ML estimates for known or invented materials:

Na₂Y₂B₂TeO₁₀ [P2₁/c], Na diffusion via vacancies, ion charge: 1, path: the easiest by ML-r2SCAN on a learned potential's paths → migration barrier 0.7 eV
Cu7Zn [Fm-3m], Cu migration by the interstitial mechanism, path: the easiest by ML-r2SCAN on a learned potential's paths → migration barrier 0.1 eV
ordered Ga₀.₅Al₀.₅As [I4̄2d], Al diffusion via vacancies, ion charge: 3, path: the easiest by ML-HSE06 on a learned potential's paths → migration barrier 1.9 eV
In7GaAs8 [F-43m], In migration by the interstitial mechanism, charge: 3, path: the easiest by ML-r2SCAN+rVV10 on a learned potential's paths → migration barrier 0.8 eV
BaRa3Mo4O16 [I41/a], Ba migration by the vacancy mechanism, charge: 2, path: the easiest by ML-HSE06 on a learned potential's paths → migration barrier 1.9 eV
BaCa2Sc2Ga2O9 [C2/m], Sc migration by the interstitial mechanism, charge: 2, path: the easiest by ML-HSE06 on a learned potential's paths → migration barrier 1.4 eV
Ba₅Ta₄O₁₅ [P3̄c1], Ba diffusion via vacancies, ion charge: 2, path: the easiest by ML-r2SCAN on a learned potential's paths → migration barrier 0.9 eV
CaSe [Pnma], Se diffusion via vacancies, ion charge: -2, path: the easiest by ML-r2SCAN+rVV10 on a learned potential's paths → migration barrier 1.5 eV